Properties predicted by machine learning for known or invented materials (not simulated directly):

yttrium gold telluride YAuTe2 (P3m1); ML-r2SCAN; ionic permittivity: 8.0